amorphous As28Sb12Te25Se35 was studied in ML-r2SCAN+D3 (remark: a learned potential made the glass), where its energy of formation (E$_{form}$) equals 0.00 eV atom⁻¹.
Within ML-r2SCAN+rVV10, amorphous Mg11Si8As5Te76 (remark: a learned potential made the glass) is found to have an elastic modulus of 20.7 GPa.
La$_2$Ga$_6$GeB (I4mm) was studied in ML-DFT (r2SCAN), where its bare plasma frequency ω$_{pl}$ equals 4.28 eV.
Within ML-DFT (r2SCAN), La$_{11}$Au$_4$Ga$_9$ (Cmmm) is found to have an estimated E$_{gap}$ of 0.00 eV.
Within ML-r2SCAN+rVV10, SrSb (P$\bar{6}$2m) (remark: without LO-TO splitting) is found to have an ω$_{max}$(Γ) of 173 1/cm.
Within ML-DFT (r2SCAN), amorphous Se86Y14 oxide (remark: a learned potential made the glass) is found to have an estimated E$_g$ (with band tails) of 3.16 eV.
Within ML-hybrid DFT (HSE06), PdSiSe$_3$ (C2/m) is found to have an optical dielectric constant of 7.27.
Within ML-DFT (r2SCAN), the (110) facet of MgBeSe$_2$ (I$\bar{4}$2d) is found to have an ionization energy of 6.36 eV.
The (111) facet of HgZnS$_2$ (P4$_2$) (from the bulk band edges) was studied in ML-DFT (r2SCAN), where its ionization energy equals 6.08 eV.
Within ML-DFT (r2SCAN), Bi and Ti on each other's sites in Bi2Ti4O11 (C2/m) (charge: 0) is found to have a formation energy of a pair of neighbouring anti-site defects of 2.60 eV.
La$_5$B$_4$N$_9$ (Pbcm) (temperature: 300 K) was studied in ML-DFT (r2SCAN), where its monoisotopic lattice thermal conductivity equals 2.15 W/m·K.
Within ML-DFT (r2SCAN), the (30$\bar{3}$1) facet of Zr$_4$C$_2$SbP (P$\bar{6}$m2) is found to have an O adsorption energy (r2SCAN) of -2.18 eV.
Within ML-DFT (r2SCAN), the (101) facet of Sc$_4$Mg$_3$ (I4/mmm) is found to have a Cl adsorption energy (r2SCAN) of -3.17 eV.
c-BN (110) contacted by ErAu was studied in ML-DFT (r2SCAN), where its specific interfacial energy equals 2.64 J m⁻².
Pnma SnS(100) on Pm-3m CsBr(110) was studied in ML-r2SCAN+rVV10 (remark: this method failed a lab check), where its separation work equals 0.27 J m⁻².
SrLaMnRhO$_6$ (R3) was studied in ML-r2SCAN+U (remark: without LO-TO splitting), where its ω$_{max}$(Γ) equals 672 1/cm.
Within ML-r2SCAN and HSE06, Cd5TeSe4 (P63) is found to have a static dielectric constant of 9.6.
Within ML-hybrid DFT (HSE06), non-crystalline Si–Al–Sc–Ti–O (16 at.% Si, 13.8 at.% Al, 4 at.% Sc, 2.5 at.% Ti and 63.7 at.% O) (remark: a learned potential made the glass) is found to have an estimated E$_g$ (with band tails) of 4.73 eV.
Within ML-r2SCAN with HSE06's shift, non-crystalline GeAsTe (atomic ratio Ge:As:Te = 32:5:63) (remark: a learned potential made the glass; this method failed a lab check) is found to have an estimated optical gap E$_{opt}$ from Tauc extrapolation of 0.50 eV.
The Te–Mg antisite pair in Ba$_2$MgTeO$_6$ (R$\bar{3}$m) (charge: 0) was studied in ML-DFT (r2SCAN), where its formation energy of a pair of neighbouring anti-site defects equals 4.24 eV.
Within ML-DFT (r2SCAN), Hf$_3$Al$_3$N (Fd$\bar{3}$m) is found to have a compression modulus of 154 GPa.
LaPdCu$_4$ (P$\bar{6}$m2) was studied in ML-DFT (r2SCAN), where its estimated E$_{gap}$ equals 0.00 eV.
Ga$_2$GeO$_5$ (R$\bar{3}$m) was studied in ML-DFT (r2SCAN), where its optical dielectric constant equals 3.59.
Within ML-r2SCAN with HSE06 band edges, ZnTe (001) contacted by RhGa (remark: this method failed a lab check) is found to have a Schottky barrier height for electrons of 1.25 eV.
non-crystalline AsSbS (atomic ratio As:Sb:S = 55:9:36) was studied in ML-r2SCAN+D3 (remark: a learned potential made the glass), where its estimated band gap excluding tail states equals 1.57 eV.
KTa$_3$W$_2$O$_{14}$ (R$\bar{3}$m) was studied in ML-hybrid DFT (HSE06), where its estimated E$_{gap}$ equals 4.24 eV.
Within ML-DFT (r2SCAN), Ba$_2$Sr$_2$Zn$_4$In$_3$Ni (Amm2) is found to have an estimated E$_{gap}$ of 0.00 eV.
F-terminated diamond (110) contacted by Pt was studied in ML-r2SCAN with HSE06 band edges (remark: this method failed a lab check), where its Schottky barrier height for electrons equals 1.72 eV.
Within ML-r2SCAN+rVV10, non-crystalline Nb–Ti–Ta–O (15 at.% Nb, 14.4 at.% Ti, 1.2 at.% Ta and 69.4 at.% O) (remark: a learned potential made the glass) is found to have a formation energy relative to the pure elements of -3.05 eV atom⁻¹.
Within ML-r2SCAN with HSE06 band edges, N replacing S (N$_{\mathrm{S}}$) in GeIrS (P2$_1$) (under the most favorable growth conditions for the defect) (remark: further charges may be stable) is found to have a defect formation enthalpy with the Fermi energy at midgap of 2.88 eV.
A neutral Si vacancy defect (Vac$_{\mathrm{Si}}$) in CaLuSiO$_4$ (C2) (Si-rich conditions) was studied in ML-DFT (r2SCAN), where its formation enthalpy equals 2.23 eV.
Within ML-hybrid DFT (HSE06), a S vacancy defect (Vac$_{\mathrm{S}}$) in KBa$_2$Sr$_2$Ca$_2$H$_5$S$_4$ (Ccce) (remark: further charges may be stable) is found to have an E(0/-) - E$_{VBM}$ of 3.77 eV.